Learned estimates of DFT results for possibly hypothetical materials.

When the tetragonal CaO$_{2}$ (001)/cubic AlAs (110) interface is calculated with ML-r2SCAN+rVV10 (remark: this method failed a lab check), the work of separation is 1.45 J/m².